| Crystal | Symmetry | Method | Calculated density [g/cm³] |
|---|---|---|---|
| Ag<sub>2</sub>Al<sub>4</sub>Ti<sub>3</sub> | C2/m | ML-r²SCAN | 5.32 |